Ni4Si2O7(OH)2·H2O (space group Imm2) | ML-evGW0 | predicted band gap Eg: 4.95 eV
amorphous SiAsS (atomic ratio Si:As:S = 21:18:61) | an ML model of a learned potential | density: 2.12 g/cm3
Sr3Y9Pa2Fe6Ir24 (space group P4mm) | ML-r²SCAN | average linear thermal expansion coefficient at 300 K: 8.0 ppm/K
C6H12Cl4N2O2Sn (space group P-1) | ML-r²SCAN+rVV10 | κL (avg., isotopically pure, 300 K, r2SCAN-BTE): 1.01 W/m·K
AlB2-type ThNi2 (10-11)/trigonal Ge2Sb2Te5 (0001) interface | ML-r²SCAN+rVV10 (remark: this method failed a lab check) | interfacial work of separation: 1.63 J/m²
W3Zn electrode on ZrO2 | ML-r²SCAN (remark: a learned potential made the glass) | W_sep (unrelaxed): 2.01 J/m²
β-AlGaO3/β-Al0.75In0.5Ga0.75O3 heterojunction, coherently strained to (−201)-oriented β-Ga2O3 | an ML model of a dielectric-dependent hybrid with spin–orbit coupling (remark: this method failed a lab check) | band offset VBM(β-AlGaO3) − VBM(β-Al0.75In0.5Ga0.75O3): -0.48 eV
amorphous Sb19Te39Se42 | ML-r²SCAN+rVV10 (remark: a learned potential made the glass) | formation energy per atom (E_form): -0.01 eV per atom
amorphous ZrCNH (atomic ratio Zr:C:N:H = 32:19:18:31, ρ = 2.652 g/cm³) | ML-r²SCAN+rVV10 (remark: a learned potential made the glass) | formation energy per atom (E_form): -0.78 eV per atom
Au3Nb electrode on ZrO2, with 4.5 O/nm² at the interface | ML-r²SCAN (remark: a learned potential made the glass; this method failed a lab check) | effective workfunction Φ_eff: 5.02 eV
InPSb (Sb fraction 0.3125)/AlAsSb (Sb fraction 0.8125) heterojunction, coherently strained to (110)-oriented GaSb | ML-HSE06 with spin–orbit coupling (remark: this method failed a lab check) | band offset CBM(AlAs0.1875Sb0.8125) − CBM(InP0.6875Sb0.3125): 1.03 eV
amorphous Y76Ta24 oxide | ML-r²SCAN (remark: a learned potential made the glass) | predicted Eg including tail states: 4.01 eV
monolayer phosphorene on CuZn(110) | ML-r²SCAN+rVV10 | Wad (unrelaxed): 1.00 J/m²
La0.5Bi0.5Ga0.5Sc0.5O3/KNbO3 heterojunction, coherently strained to (001)-oriented LaScO3 | an ML model of a dielectric-dependent hybrid with spin–orbit coupling (remark: this method failed a lab check) | band offset VBM(La0.5Bi0.5Ga0.5Sc0.5O3) − VBM(KNbO3): 0.48 eV
hafnium (Hf) (space group P63/mmc), isolated Mn solute atom | ML-r²SCAN | solution energy referenced to the solute's elemental chemical potential: 0.42 eV
NbNi2Sb3 (space group P2/m) | ML-r²SCAN | modulus of rigidity: 53 GPa
Al3Sc (111) deposited on NaF (001) (rock salt type) | ML-r²SCAN+rVV10 (remark: this method failed a lab check) | interfacial work of separation: 0.38 J/m²
ruthenium monosilicide (RuSi) (space group P213), B_Si defect | ML-r²SCAN with HSE06 band edges (remark: further charges may be stable) | acceptor ionization energy (0/-): 0.00 eV
Mg2In4Ni2Pd3 (space group P63/mmc) | ML-r²SCAN | formation energy per atom: -0.39 eV per atom
PtGe2O6 (space group Pnnm) | ML-r²SCAN+U (remark: without LO-TO splitting) | highest optical phonon frequency at Γ: 811 cm-1
ScRhF6 (space group R-3), interstitial Rh | ML-r²SCAN with HSE06 band edges (remark: further charges may be stable) | (+/0) CTL above the VBM: 2.87 eV
Ir(111) on B-ended ZrB2(0001) (aluminium diboride structure) | ML-r²SCAN+rVV10 (remark: this method failed a lab check) | interfacial work of separation: 5.02 J/m²
amorphous FeCoB (atomic ratio Fe:Co:B = 54:25:21) | ML-r²SCAN (remark: a learned potential made the glass; the modulus is about 15% above a fully relaxed glass's) | Young's modulus of elasticity: 179 GPa
amorphous Zr–Si–Y–O–N (22.2 at.% Zr, 10.8 at.% Si, 1.7 at.% Y, 58.8 at.% O and 6.5 at.% N) | ML-r²SCAN (remark: a learned potential made the glass) | predicted Eg including tail states: 3.35 eV
monoclinic HfTe3 (001)/cubic AlAs (110) | ML-r²SCAN+rVV10 with HSE06 band edges (remark: this method failed a lab check) | electron barrier height: 1.34 eV
ZrWC3 (space group Cmcm) | ML-r²SCAN | compression modulus: 282 GPa
Pd12RuSn3 (space group P4/mmm) | ML-r²SCAN | formation energy per atom: -0.32 eV per atom
La2InGaO6 (space group C2) | ML-r²SCAN | valence-band hole effective mass: 1.98 mₑ
LiSrBiMoO6 (space group P21), migration of the Li vacancy, ion charge: 2, path: the easiest | ML-r²SCAN on a learned potential's paths | barrier height for migration: 0.94 eV
ZnNiHfO4 (space group P1) | ML-r²SCAN+U and HSE06 | ε∞: 4.05
PbDy2Te4 (space group Pnma) | ML-r²SCAN+rVV10 | valence-band hole effective mass: 0.63 mₑ
Ca3Co5AlSi6 (space group Pmm2), (100) surface | ML-r²SCAN | surface energy per unit area: 1.46 J/m²